Machine-learning estimates, not calculations

monoclinic HfO2 in P21/c, As on O's site next to interstitial Li by estimated HSE06 (remark: shallow levels aren't counted) → E(+4/+2) - E_VBM 1.93 eV